compound  method  remark  static relative permittivity
amorphous calcium-lutetium-tellurium-selenium (32 at.% Ca, 17 at.% Lu, 37 at.% Te and 14 at.% Se)  ML-DFT (r2SCAN)  a learned potential made the glass  16.1
a-Si:H (51 at.% Si and 49 at.% H, 2.048 g/cc)  ML-DFT (r2SCAN)  a learned potential made the glass  10.8
a-In26Sn9.4Zr2.3O62.3  ML-DFT (r2SCAN)  a learned potential made the glass  16.4
a-Ti22.88Ta6.54Sc2.61Zr0.65O67.32  ML-DFT (r2SCAN)  a learned potential made the glass  27.1
a-Si29.3Sr3.4Ge1.7O65.5  ML-DFT (r2SCAN)  a learned potential made the glass  4.96
a-In<sub>0.58</sub>Zn<sub>0.25</sub>Mg<sub>0.17</sub>O<sub>1.29</sub>  ML-DFT (r2SCAN)  a learned potential made the glass  14.4
a-Zn32.3W7Nb2.1O58.6  ML-DFT (r2SCAN)  a learned potential made the glass  14.5
a-Si19.6Te8.9Bi5.8O65.7  ML-DFT (r2SCAN)  a learned potential made the glass  9.6